Task: estimate the ML-r2SCAN+rVV10 with HSE06 band edges result for cubic LaAlO3(110) on an orthorhombic Sb2Se3(101) substrate.
Answer: valence band offset ΔEv (positive if lower in Sb2Se3) -1.8 eV

Q: What does ML-r2SCAN+rVV10 with HSE06 band edges give for R-3 MgTiO3(0001) on R-3m KDyS2(10-14) (remark: 4f levels left out)?
A: The valence band offset ΔEv (positive if lower in KDyS2) is -2.4 eV.

Task: estimate the ML-r2SCAN+rVV10 with HSE06 band edges result for trigonal HfS2(0001) on a trigonal GeO2(10-10) substrate.
Answer: valence band offset ΔEv (positive if lower in GeO2) 2.9 eV

Task: estimate the ML-r2SCAN+rVV10 with HSE06 band edges result for cubic NaBr(110) on a hexagonal InN(11-20) substrate.
Answer: valence band offset ΔEv (positive if lower in InN) -1.8 eV

Q: What does ML-r2SCAN+rVV10 with HSE06 band edges give for P31c Si3N4(10-10) on P213 RuSi(110)?
A: The valence band offset ΔEv (positive if lower in RuSi) is -2.0 eV.

Task: estimate the ML-r2SCAN+rVV10 with HSE06 band edges result for tetragonal WO3(001) on an orthorhombic CaSc2O4(100) substrate, coincidence cell 2.
Answer: valence band offset ΔEv (positive if lower in CaSc2O4) -1.6 eV

Q: What does ML-r2SCAN+rVV10 with HSE06 band edges give for orthorhombic Ba3P4(110) on a cubic GaAs(110) substrate?
A: The valence band offset ΔEv (positive if lower in GaAs) is 0.1 eV.

Task: estimate the ML-r2SCAN+rVV10 with HSE06 band edges result for rhombohedral Ba3Nb2O8(0001) on a cubic ScPtSb(110) substrate.
Answer: valence band offset ΔEv (positive if lower in ScPtSb) -4.7 eV

Task: estimate the ML-r2SCAN+rVV10 with HSE06 band edges result for P63mc InN(11-20) on I4mm BaSrTi2O6(110) [perovskite (100)].
Answer: valence band offset ΔEv (positive if lower in BaSrTi2O6) 1.1 eV

Q: What does ML-r2SCAN+rVV10 with HSE06 band edges give for cubic SrO(100) on a hexagonal ZnO(0001)A substrate?
A: The valence band offset ΔEv (positive if lower in ZnO) is -0.1 eV.

Task: estimate the ML-r2SCAN+rVV10 with HSE06 band edges result for hexagonal BN(0001) on a tetragonal MgGeAs2(110) substrate.
Answer: valence band offset ΔEv (positive if lower in MgGeAs2) -1.7 eV

Q: What does ML-r2SCAN+rVV10 with HSE06 band edges give for tetragonal BaHBr(101) on a tetragonal Na2HgO2(110) substrate?
A: The valence band offset ΔEv (positive if lower in Na2HgO2) is 0.4 eV.

Task: estimate the ML-r2SCAN+rVV10 with HSE06 band edges result for cubic IrP3(100) on a cubic InP(110) substrate.
Answer: valence band offset ΔEv (positive if lower in InP) 1.5 eV

Task: estimate the ML-r2SCAN+rVV10 with HSE06 band edges result for tetragonal HgI2(001) on a cubic Cu2O(111) substrate.
Answer: valence band offset ΔEv (positive if lower in Cu2O) -0.9 eV

Task: estimate the ML-r2SCAN+rVV10 with HSE06 band edges result for tetragonal La2O2Te(101) on a cubic GaP(110) substrate.
Answer: valence band offset ΔEv (positive if lower in GaP) 1.5 eV

Q: What does ML-r2SCAN+rVV10 with HSE06 band edges give for I41/amd HfSiO4(110) on P42/mnm SnO2(110)?
A: The valence band offset ΔEv (positive if lower in SnO2) is -0.6 eV.